Estimates from a network trained on simulations for possibly hypothetical materials (not simulated directly).

formula  symmetry  system  functional  remark  result
In₂Nb₃ZrC₂  P3m1, #156  neutral vacant zirconium site (Va_{Zr}), Zr-rich  ML-r²SCAN  -  defect formation energy 3.90 eV
La2CuCr  P4/mmm  -  ML-r²SCAN  -  estimated band-gap energy 0.00 eV
Tl2MnTe2  Ibam  -  ML-HSE  -  optical permittivity ε_opt 9.9
Ir₂SrAs₂(116) slab  I4/mmm, #139  -  ML-r²SCAN+rVV10  -  electron work function 3.64 eV
ZnK₂S₂  Ibam, #72  -  ML-HSE  -  optical permittivity ε_opt 3.54
CoFe₄Ge  P4/mmm, #123  -  ML-r²SCAN  -  shear modulus 72 GPa
ZnCrY₂As₂O₂(001) slab  P4̄m2, #115  -  ML-RPBE  -  ΔE_ads(CO) at the RPBE level -0.89 eV
Ba3Ni2O5S  P4/mmm  Ba migration by the interstitial mechanism, charge: 2, path: the easiest  ML-HSE06 on a learned potential's paths  -  migration barrier Em 1.13 eV
GaMg₁₅Si₁₅BAs₃₂(110) slab  P1, #1  -  ML-r²SCAN  -  surface energy per unit area 0.71 J/m2
BaO₂(001) [I4/mmm]/Ho₂O₂Se(011̄1) [P3̄m1] interface  -  -  ML-r²SCAN+rVV10 with HSE06 band edges  4f levels left out  VBM of BaO₂ relative to Ho₂O₂Se -1.39 eV
amorphous TiLaGeAlOx (Ti:La:Ge:Al = 50:23:17:10)  -  -  ML-r²SCAN+rVV10  a learned potential made the glass  density 4.60 g/cc
Rh(001) in contact with LiF(001) (rock salt structure)  -  -  ML-r²SCAN+rVV10 with HSE06 band edges  -  n-type Schottky barrier 6.41 eV
BaO(100) [Fm3̄m]/SiGe(110) [F4̄3m] interface  -  -  ML-r²SCAN+rVV10 with HSE06 band edges  -  VBM of BaO relative to SiGe -1.60 eV
VAlY₃La₆Se₃S₁₃(011) slab  P1̄, #2  -  ML-r²SCAN  -  valence band maximum below the vacuum level 4.69 eV
AlB3N4  C2  -  ML-r²SCAN  -  r2SCAN-BTE orientationally averaged lattice thermal conductivity at room temperature in the isotopically pure limit 120 W m-1 K-1
InBe₉MgSiN₉  P2₁, #4  -  ML-HSE  -  estimated band-gap energy 4.63 eV
AgNi₂Li₂O₆  C2/m, #12  -  ML-r²SCAN+U  -  hole effective mass mh* 2.77 m₀
YMoO3  R-3  -  ML-r²SCAN+U  -  estimated band-gap energy 3.62 eV
Al₅Bi₃S₁₂  Ia3̄d, #230  -  ML-r²SCAN  -  optical permittivity ε_opt 7.77
1L WSe₂ on a ZrSiS electrode  -  -  ML-r²SCAN+rVV10  -  ideal work of separation (unrelaxed) 0.31 J/m2
CuTi₂B₂  I4mm, #107  -  ML-r²SCAN  -  plasma frequency 3.80 eV
amorphous Ni–In–Ti (75 at.% Ni, 18 at.% In and 7 at.% Ti)  -  -  ML-r²SCAN  a learned potential made the glass; the modulus is about 15% above a fully relaxed glass's  Young's modulus 100 GPa
KHg3Cd3SnAs3Se12  P1  -  ML-r²SCAN+rVV10  -  r2SCAN-BTE orientationally averaged lattice thermal conductivity at room temperature in the isotopically pure limit 0.307 W m-1 K-1
Sn₂Ni₃Ba  P6₃/mmc, #194  migration of the tin vacancy, path: the easiest  ML-r²SCAN on a learned potential's paths  -  migration barrier Em 1.16 eV
PrH₂(111) [Fm3̄m] covered by Cu₃Sn(100) [Pmmn]  -  -  ML-r²SCAN+rVV10  this method failed a lab check  ideal work of separation 1.64 J/m2
HfGeTe₄(010) [Cmc2₁]/CuBr(110) [F4̄3m] interface  -  -  ML-r²SCAN+rVV10 with HSE06 band edges  -  VBM of HfGeTe₄ relative to CuBr 0.59 eV
Al₃FeMg₃Si₂  P6̄2m, #189  neutral vacant silicon site (Va_{Si}), Si-rich  ML-r²SCAN  -  defect formation energy 1.15 eV
SiC₂N₄(100) [Pn3̄m] covered by YSi₂(101̄0) [P6/mmm]  -  -  ML-r²SCAN+rVV10 with HSE06 band edges  this method failed a lab check  n-type Schottky barrier 3.05 eV
ordered Hf₁.₅Ti₀.₅GaGe₂Te  P6̄, #174  -  ML-r²SCAN+rVV10  -  bulk elastic modulus 94 GPa
Al₃ScPt₂PbO₁₁  P6₃mc, #186  temperature: 300  ML-r²SCAN  -  r2SCAN-BTE orientationally averaged lattice thermal conductivity at room temperature in the isotopically pure limit 3.6 W m-1 K-1
ZnRhPt(131) slab  Cmcm, #63  -  ML-r²SCAN  -  electron work function 5.01 eV
GaAs₁₋ₓSbₓ (x = 0.375)/Al₀.₆₂₅Ga₀.₃₇₅As₀.₀₆₂₅Sb₀.₉₃₇₅ heterojunction, (001) orientation, at the in-plane lattice constant of InP  -  -  ML-HSE06 with spin–orbit coupling  this method failed a lab check  CBM of Al₀.₆₂₅Ga₀.₃₇₅As₀.₀₆₂₅Sb₀.₉₃₇₅ relative to GaAs₀.₆₂₅Sb₀.₃₇₅ 0.52 eV